- tetragonal VGaAl (space group I4/mmm, no. 139), neutral vanadium vacancy defect, vanadium chemical potential at its upper limit: ML-r²SCAN formation enthalpy 1.77 eV